- tetragonal CuAu2 intermetallic (I4/mmm, No. 139): ML-r2SCAN cohesive energy Ec including the spin-orbit interaction 3.72 eV atom⁻¹
- rhombohedral BaPd8As4 (barium palladium arsenide) (R-3m, No. 166): ML-r2SCAN cohesive energy Ec including the spin-orbit interaction 4.07 eV atom⁻¹
- Y6OsF10 (P1): ML-r²SCAN+rVV10 cohesive energy Ec including the spin-orbit interaction 6.08 eV atom⁻¹
- Ta2NbZn3Ni3 (Cm): ML-r2SCAN cohesive energy Ec including the spin-orbit interaction 4.60 eV atom⁻¹